{"formula": "interface of In0.6875Ga0.3125As0.625P0.375 with In0.1875Al0.625Ga0.1875As0.1875Sb0.8125, (001) orientation, at the in-plane lattice constant of GaAs", "xc": "ML-HSE06 with spin–orbit coupling", "remark": "this method failed a lab check", "valence-band edge of the first layer above that of the second layer [eV]": -0.76}
{"formula": "Sc(NH3)Cl3", "sg": "No. 2", "xc": "ML-r2SCAN", "shear modulus of elasticity [GPa]": 5.7}
{"formula": "ZrTe3/Si(110) interface", "xc": "ML-r2SCAN with HSE06 band edges", "remark": "this method failed a lab check", "barrier height Φ_Bn [eV]": 0.46}
{"formula": "stack with a mixed oxide of protactinium (75%) and gadolinium (25%) between amorphous SiO2 and amorphous HfO2", "xc": "ML-r2SCAN", "remark": "a learned potential made the glass; this method failed a lab check; the HfO2 is largely crystalline", "ΔV_th [V]": -0.191}
{"formula": "Sr2TiP2N6", "sg": "No. 166", "xc": "ML-r2SCAN", "effective mass of electrons [m₀]": 0.86}
{"formula": "bilayer WSe2", "xc": "ML-r2SCAN+rVV10", "remark": "this method failed a lab check", "interfacial work of separation [J/m2]": 0.350}
{"formula": "AuPS4", "sg": "No. 2", "xc": "ML-rev-vdW-DF2", "E_form [eV/atom]": -0.11}
{"formula": "Cr2C", "sg": "Pbcn", "xc": "ML-PBEsol", "E_form [eV/atom]": -0.10}